Task: estimate the ML-DFT-r2SCAN result for Ta7Y8PtC16 (132) (P-1).
Answer: work function Φ 3.6 eV